Estimates, from a fitted model

For each compound: ML-estimated enthalpy of formation [eV/atom]; ML-estimated volume per atom [Å³/atom]; ML-estimated thermal conductivity [W/(cm K)]; ML-estimated highest phonon frequency [cm⁻¹]; ML-estimated fusion temperature [K]
FeNb3O9 -2.66 11.8 0.0241 880 1727
CsEuSe2 -1.81 33 0.0135 170 1406
Cd2PbI6 -0.65 38 0.00439 140 684
Sb0.93Bi0.07 -0.04 31 0.107 150 775
Rh5Si4 -0.77 13.4 0.168 430 1688
Na2Zr6O13 -3.52 12.5 0.0275 780 2212
Pr2Bi (I4/mmm, no. 139) -0.85 32 0.052 130 1856
Na11Sb8 -0.43 30 0.0097 210 798
CsH3SeO5 -1.19 15.1 0.0093 2400 533
YTm -0.08 31 0.122 140 1648
MgS2 -1.17 18.7 0.0464 480 1290
RbGeF3 -2.59 19.5 0.0115 550 550
AlBr -0.88 27 0.0238 300 698
La8P3 -0.93 30 0.064 210 1622
NdB3.68O0.32 (P4/mbm, no. 127) -0.79 11.0 0.267 1100 2799
Hf2CoSb -0.63 18.8 0.159 230 1968
NdCr3TeCl10 -1.58 24 0.0110 380 846
NbSb9O25 -1.63 12.2 0.078 930 1498
CeZr2O6 -3.73 12.5 0.0476 710 2305
manganese trichloride (MnCl3) -1.28 23 0.0164 370 608
LuO2 -3.35 12.1 0.068 800 2381
MnSiRh2 -0.70 13.1 0.244 300 1666
AlAs3Bi2 -0.14 25 0.0132 300 768
HoGa3Fe3 -0.36 15.4 0.086 300 1346
TiBi -0.38 24 0.0392 230 1398
RbLuF4 -3.94 16.8 0.0224 460 1308
Na3MoN3 -0.47 15.2 0.0407 930 1033
Nd10Te14O -1.82 31 0.0090 210 1733
SrMn2O5 -2.32 12.0 0.0351 700 1750
CrNi6Rh3Au5 0.00 13.7 0.251 260 1373
Ni3Pt4 -0.09 13.4 0.71 240 1668
Rb3MoN3 -0.46 22 0.0171 980 965